Estimated by a model fitted to DFT

At the ML-predicted r²SCAN+rVV10 level, tetragonal FeF₂(001) with a β-DyH₂(111) overlayer (remark: this method failed a lab check: work of separation) shows a W_sep of 2.2 J m-2.
According to ML-predicted r²SCAN+rVV10, tetragonal AgGaSe₂(101) with an orthorhombic FeB(110) overlayer (remark: this method failed a lab check: work of separation) has a W_sep of 1.39 J m-2.
According to ML-predicted r²SCAN+rVV10, face-centered cubic Au(110) with a tetragonal YSi₂(101) overlayer has a W_sep of 2.79 J m-2.
According to ML-predicted r²SCAN+rVV10, Pb(001) on a NbSi₂(0001) (C40 type) substrate (remark: this method has passed no lab check, and failed one on pairs that react) has a W_sep of 1.59 J m-2.
According to ML-predicted r²SCAN+rVV10, P-3m1 Sb2Te(0001) on I4/mmm Dy2O2Te(101) (remark: this method failed a lab check: work of separation) has a W_sep of 0.33 J m-2.
According to ML-predicted r²SCAN+rVV10, β-TeO₃(011̄2) with a cubic Laves phase LuIr₂(110) overlayer (remark: this method failed a lab check: work of separation) has a W_sep of 4.92 J m-2.
According to ML-predicted r²SCAN+rVV10, hexagonal close-packed Lu(101̄1) with a tetragonal Ti₂N(110) overlayer has a W_sep of 3.45 J m-2.
At the ML-predicted r²SCAN+rVV10 level, hexagonal AlN(101̄0) with a hexagonal Zr₅Si₃(0001) overlayer (remark: this method failed a lab check: work of separation) shows a W_sep of 2.4 J m-2.
At the ML-predicted r²SCAN+rVV10 level, Pb(111) on a TiSi-ended Ti₅Si₃(0001) (Mn5Si3 type) substrate (remark: this method has passed no lab check, and failed one on pairs that react) shows a W_sep of 1.43 J m-2.
At the ML-predicted r²SCAN+rVV10 level, Cmcm ZrGe2(010) on Pm-3m YMg(110) shows a W_sep of 2.89 J m-2.
At the ML-predicted r²SCAN+rVV10 level, tetragonal Ti₅Se₄(100) with a tetragonal NbTe₄(100) overlayer shows a W_sep of 0.64 J m-2.
At the ML-predicted r²SCAN+rVV10 level, monoclinic Cu₂SiSe₃(010) with a chalcopyrite MgGeP₂(110) overlayer shows a W_sep of 1.62 J m-2.
According to ML-predicted r²SCAN+rVV10, cubic BaZrO₃(110) with a cubic MgSe(100) overlayer has a W_sep of 0.93 J m-2.
According to ML-predicted r²SCAN+rVV10, Pm-3m ThTe(110) on I-42d CaGeN2(110) (remark: this method failed a lab check: work of separation) has a W_sep of 2.05 J m-2.
At the ML-predicted r²SCAN+rVV10 level, orthorhombic RuSb₂(010) with a L12 ThRh₃(111) overlayer (remark: this method failed a lab check: work of separation) shows a W_sep of 2.43 J m-2.
According to ML-predicted r²SCAN+rVV10, cubic LaPd₃(111) with a tetragonal MnAl(001) overlayer has a W_sep of 2.78 J m-2.
At the ML-predicted r²SCAN+rVV10 level, monoclinic La₂SiO₅(100) with a rhombohedral BaSnF₆(101̄0) overlayer shows a W_sep of 0.89 J m-2.
At the ML-predicted r²SCAN+rVV10 level, rhombohedral CdCl₂(0001) with a cubic LaPb₃(111) overlayer (remark: this method failed a lab check: work of separation) shows a W_sep of 0.28 J m-2.
According to ML-predicted r²SCAN+rVV10, Fm-3m Co2MnAl(100) on Pm-3m FeCo(110) has a W_sep of 4.9 J m-2.
According to ML-predicted r²SCAN+rVV10, orthorhombic Sr₂Nb₂O₇(010) with a tetragonal InGaP₂(100) [zincblende (110)] overlayer has a W_sep of 0.85 J m-2.
At the ML-predicted r²SCAN+rVV10 level, orthorhombic Sb₂Se₃(100) with a tetragonal TiGa₃(001) overlayer (remark: this method failed a lab check: work of separation) shows a W_sep of 1.25 J m-2.
At the ML-predicted r²SCAN+rVV10 level, P42/mnm GeO2(100) on I-42d CuPN2(101) shows a W_sep of 1.26 J m-2.
At the ML-predicted r²SCAN+rVV10 level, Mg(0001) on a VC(110) (rock salt type) substrate (remark: this method has passed no lab check, and failed one on pairs that react) shows a W_sep of 3.2 J m-2.
According to ML-predicted r²SCAN+rVV10, WC-type ZrTe(101̄1) with an orthorhombic NiGe(001) overlayer has a W_sep of 2.34 J m-2.
According to ML-predicted r²SCAN+rVV10, C2/m HgCdO2(11-1) on R-3 BiI3(01-12) has a W_sep of 0.47 J m-2.
According to ML-predicted r²SCAN+rVV10, chalcopyrite MgGeAs₂(100) with a cubic HfN(100) overlayer (remark: this method failed a lab check: work of separation) has a W_sep of 1.86 J m-2.
At the ML-predicted r²SCAN+rVV10 level, rhombohedral TlBiS₂(0001) with a pyrochlore Bi₂Ru₂O₇(111) overlayer (remark: this method failed a lab check: work of separation) shows a W_sep of 0.4 J m-2.
According to ML-predicted r²SCAN+rVV10, tetragonal ZrH₂(101) with a cubic TiN(100) overlayer has a W_sep of 1.93 J m-2.
According to ML-predicted r²SCAN+rVV10, MAX-phase V₂GaC(0001) with a B2 ThTe(100) overlayer has a W_sep of 3.66 J m-2.
According to ML-predicted r²SCAN+rVV10, orthorhombic Ag₂SO₄(011) with a body-centered cubic Ta(110) overlayer (remark: this method failed a lab check: work of separation) has a W_sep of 2.45 J m-2.
At the ML-predicted r²SCAN+rVV10 level, tetragonal TiAl₃(101) with an orthorhombic Ni₂Si(100) overlayer shows a W_sep of 4.31 J m-2.
At the ML-predicted r²SCAN+rVV10 level, cubic ZnTe(110) with a hexagonal Nb₃S₄(101̄0) overlayer (remark: this method failed a lab check: work of separation) shows a W_sep of 0.83 J m-2.